ML estimates for real and hypothetical materials (not calculations)

When amorphous Zr45Si38Al17 oxide is calculated with ML-r²SCAN with HSE06's shift (remark: a learned potential made the glass; this method failed a lab check), the predicted Tauc gap is 5.5 eV.